A fitted model's guesses for known or invented materials:

Pb3IrO5 (space group P21) by ML-HSE06 hybrid DFT => predicted least direct gap 1.35 eV
Ra2LaSbO6 (space group Fm-3m) by ML-GW (G0W0 from r2SCAN) => predicted least direct gap 6.37 eV